Estimates, from a fitted model

ML-estimated lattice component of the thermal conductivity [W/(m K)]
Ag0.2Te0.56Au0.1Se0.14 0.54
Ni5CuSb3 2.8
LuCoS 11
Ba3GaSb3 0.8
P6222 CrGe2 3.8
Sc5(SiP)2 5.8
K4Nb2Te11 0.72
GeSbTe3 0.75
Rb2KSi7 1.3
RbGdEu3S5 1.7
P-3m1 HfS1.9Se0.1 5.8
Eu0.23La0.77Pd3 2.6
Ga0.98Hg0.02Sb0.9S0.1 5.2
ZnAgAs3P2 1.9
Cd3Ru 2.1
HfCoBi 9